At the ML-r²SCAN level, Pt₄YLaGe₄ (P4mm) shows a plasma frequency of 4.73 eV.